Wherever a method is named below, the value is a machine-learned estimate of what it would give, not a calculation or measurement. Some random noise has been added.

Using ML-predicted r2SCAN, we find that the segregation energy (negative when the best interface site is more stable than a site inside the semiconductor) for interstitial H at the Ti2In5 (relaxed from COD 7222709)/Si(111) interface (remark: an idealized interface) is -1.4 eV.
Using ML-predicted r2SCAN, we find that the segregation energy per atom (most stable interface position minus a position inside the semiconductor) for the Bi-on-Ge substitution at the buried interface of YPb3-covered Ge(001) (remark: an idealized interface) is -1.9 eV.
System: Ru on SiGe(110) with Sb substituting for Si at the interface (remark: an idealized interface); functional: ML-predicted r2SCAN; segregation energy (best interface site versus semiconductor bulk, negative values favour pile-up): about -1.3 eV.
With the ML-predicted r2SCAN functional, the energy of segregation (dopant at the optimal interface site minus dopant in the semiconductor) for C at an interstitial site at the Si(001) face beneath a layer of Ni5Ga3 (remark: an idealized interface) works out to -2.03 eV.
ML-predicted r2SCAN dopant segregation energy (best interface site relative to the semiconductor interior, negative if the interface is preferred) for Be on a host lattice site at the interface between Al and Si(111) (remark: an idealized interface): -1.29 eV.
Note that the ML-predicted r2SCAN energy of segregation (dopant at the optimal interface site minus dopant in the semiconductor) for an extra Ti atom between lattice sites where Ti (hcp) meets Si(110) (remark: an idealized interface) is -3.5 eV.
Estimated dopant segregation energy (best interface site relative to the semiconductor interior, negative if the interface is preferred) for an extra Mo atom between lattice sites at the plane of contact between amorphous La2O3 and Ge(001) (remark: an idealized interface; a learned potential made the glass) (ML-predicted r2SCAN): -1.94 eV.
For substitutional P on the Si site at the interface that Si(001) forms with Ba (remark: an idealized interface), ML-predicted r2SCAN gives the best-site segregation energy (interface minus semiconductor interior) as about -0.6 eV.
The predicted interface segregation energy (referenced to the dopant inside the semiconductor, negative if the best interface site attracts it) for the F interstitial at the interface of VIr on SiGe(001) (remark: an idealized interface), using ML-predicted r2SCAN, is -0.5 eV.
The segregation energy (final minus initial energy as the dopant leaves the semiconductor interior for the best interface site) obtained with ML-predicted r2SCAN for C on the Si sublattice at the plane of contact between Zr5Ge3 (Mn5Si3 type) and Si(110) (remark: an idealized interface) is about -1.4 eV.
Density functional theory with ML-predicted r2SCAN puts the segregation energy per atom (most stable interface position minus a position inside the semiconductor) for the Er5Si3 (Mn5Si3 type)/SiGe(001) interface with a single Pt interstitial (remark: an idealized interface) at -3.68 eV.
ML-predicted r2SCAN predicts the best-site segregation energy (interface minus semiconductor interior) for a single Sb atom replacing Si at the boundary between SiGe(001) and a film of Nb5Si3 (relaxed from COD 1528784) (remark: an idealized interface) to be about -1.0 eV.
When an extra N atom between lattice sites at the SiGe(001) face beneath a layer of NbIr (relaxed from COD 2310164) (remark: an idealized interface) is treated with ML-predicted r2SCAN, the interface segregation energy (referenced to the dopant inside the semiconductor, negative if the best interface site attracts it) is -2.54 eV.
For Ga on a host lattice site at the interface of Si(001) with an overlayer of amorphous HfSiO4 (remark: an idealized interface; a learned potential made the glass), the ML-predicted r2SCAN segregation energy per atom (most stable interface position minus a position inside the semiconductor) is about -0.3 eV.
